Machine-learning estimates, not calculations

formula & functional & remark & work of separation [J/m²] \\
\hline
P-3m1 CaMg2As2(0001) on I4/mmm Sr3Ti2O7(001) & ML-r²SCAN+rVV10 & - & 1.22 \\
rhombohedral CaPdF$_{6}$(01-12)/hexagonal GaN(11-20) & ML-r²SCAN+rVV10 & - & 1.38 \\
δ-Ni$_{2}$Si(100)/tetragonal TeO$_{2}$(110) & ML-r²SCAN+rVV10 & this method failed a lab check: work of separation & 1.62 \\
tetragonal NbP(001)/CaFe2O4-type SrIn$_{2}$O$_{4}$(001) & ML-r²SCAN+rVV10 & this method failed a lab check: work of separation & 2.62 \\
orthorhombic SrHfO$_{3}$(101)/cubic CsCl(100) & ML-r²SCAN+rVV10 & - & 0.69 \\
orthorhombic PtGe$_{2}$(101)/tetragonal Nb$_{3}$B$_{2}$(100) & ML-r²SCAN+rVV10 & - & 3.76 \\
tetragonal Nb$_{4}$O$_{5}$(100)/fcc Au(110) & ML-r²SCAN+rVV10 & - & 3 \\
P4/mmm NbRu(101) on Fd-3m LuRh2(111) & ML-r²SCAN+rVV10 & - & 4.84 \\
tetragonal InGaP$_{2}$(001) [zincblende (100)]/monoclinic Al$_{2}$O$_{3}$(100) & ML-r²SCAN+rVV10 & - & 0.54 \\
monoclinic Ni$_{3}$Sn$_{4}$(20-1)/cubic Ge(110) & ML-r²SCAN+rVV10 & this method failed a lab check: work of separation & 1.93 \\
hexagonal MoC(11-20)/kagome CoSn(20-21) & ML-r²SCAN+rVV10 & - & 3.33 \\
tetragonal VNi$_{3}$(001)/cubic ZnS(100) & ML-r²SCAN+rVV10 & this method failed a lab check: work of separation & 2.63 \\